ML-r²SCAN gives VCsF6 (P2_1/c) a static dielectric constant of 6.4. ML-r2SCAN with HSE06 band edges predicts that a Li atom occupying a Mg lattice site in TaMgLaSrO6 (Pc) (remark: further charges may be stable) has a transition level above valence band (0/-1) of 1.0 eV. ML-r²SCAN predicts that Ga3Ag5Ge2P4Au10 (Immm) has a shear modulus of 22 GPa. ML-r²SCAN gives amorphous Fe76B18Mo6 (remark: a learned potential made the glass) a formation energy of 0.1 eV/atom. ML-r2SCANh predicts that Cd2YNaS4 (P-3m1) (remark: without LO-TO splitting) has a highest zone-center phonon of 328 cm-1. ML-r2SCAN+rVV10 predicts that a-In–W–Li–O (22.9 at.% In, 10.1 at.% W, 1.7 at.% Li and 65.3 at.% O) (remark: a learned potential made the glass) has a formation energy of -2.0 eV/atom. ML-r2SCAN+rVV10 gives a two-layer ScS2Se slab (remark: this method failed a lab check) a work of separation of 0.36 J/m². ML-HSE predicts that CaMgCdBr6 (C2/m) has a predicted band gap of 4.5 eV. ML-r2SCAN+rVV10 predicts that Ca4SbAsI2 (P2/m) has an electron effective mass of 0.4 m_e. ML-HSE06+SOC gives GaAs0.6875P0.3125/GaAs0.5625P0.4375 on Si0.15625Ge0.84375(001) (remark: this method failed a lab check) a hole barrier from the first layer into the second of 0.0 eV. ML-r2SCAN+rVV10 gives a-Al–Nb–Hf–O (24.3 at.% Al, 9.7 at.% Nb, 1.8 at.% Hf and 64.2 at.% O) (remark: a learned potential made the glass) a Young's modulus of 135 GPa. ML-r²SCAN gives Hf2Al9TeRh3O21 (P6_3/mmc) a hole mass of 7 m_e. ML-r²SCAN gives Na2Ca2Si2Ir3 (Fm-3m) a bulk modulus of 76 GPa. ML-r²SCAN predicts that a crystalline PdMo electrode on amorphous ZrO2 (remark: a learned potential made the glass; this method failed a lab check) has an effective work function of 4.2 eV. ML-r2SCAN+rVV10 with HSE06 band edges gives InN(10-10) with an Y2MoO6(100) overlayer a valence offset (film less substrate) of -1.2 eV. ML-r2SCAN with HSE06 band edges gives Y5Ge3 deposited on 3C-SiC(110) (remark: this method failed a lab check) an electron barrier of 0.6 eV. ML-r²SCAN predicts that MnTlPSe3 (P2_1/c) has a formation energy of -0.5 eV/atom. ML-r2SCAN with HSE06's shift predicts that amorphous Si50La19Ag16Ca15 oxide (remark: a learned potential made the glass; this method failed a lab check) has a predicted Tauc gap of 5.3 eV. ML-r2SCAN+rVV10 with HSE06 band edges predicts that 1L PtSe2 contacted by In(001) (remark: this method failed a lab check) has an electron barrier of 0.7 eV. ML-r2SCAN+rVV10 with HSE06 band edges gives Cu(001) deposited on Hf-terminated SrHfO3(101) an electron barrier of 2.5 eV. ML-HSE06+SOC predicts that Cd0.125Zn0.875Te/GaSb, (001) orientation, at the in-plane lattice constant of GaSb (remark: this method failed a lab check) has a hole barrier from the first layer into the second of -0.7 eV. ML-r2SCAN+rVV10 with HSE06 band edges gives SrTe(100) with a Cs2PtCl6(100) overlayer a valence offset (film less substrate) of -2.5 eV. ML-HSE predicts that a (10-1)-oriented surface of Sr5BaS6 (C2/m) (from the bulk band edges) has an ionization potential of 5.1 eV. ML-DD-RSH-CAM with spin-orbit coupling gives PbBa3O4 (Pmn2_1) a predicted band gap of 4.0 eV. ML-r2SCAN with HSE06 band edges gives ScAg4 deposited on Si(001), with segregated Ga (remark: this method failed a lab check) an electron barrier of 0.3 eV. ML-r²SCAN gives a (310)-oriented surface of Ti6As2O (C2/m) an adsorption energy of N by r2SCAN of -3.4 eV. ML-r²SCAN predicts that La3TeMoC2 (Amm2) has a resistivity at 300 K of 138 μΩ cm. ML-r²SCAN predicts that Co2CuO4 (I4_1/amd) (remark: without LO-TO splitting) has a highest zone-center phonon of 681 cm-1. ML-r²SCAN predicts that Sn4IrRhSr2 (Amm2) has a resistivity at 300 K of 26 μΩ cm. ML-r²SCAN predicts that AuAgO2 (I4cm) has a formation energy of -0.1 eV/atom. ML-r²SCAN gives Ir2Mo2N (P6_3/mmc) a bulk modulus of 350 GPa. ML-r²SCAN predicts that a (110)-oriented surface of GaTiFe2 (Fm-3m) has a work function of 4.4 eV.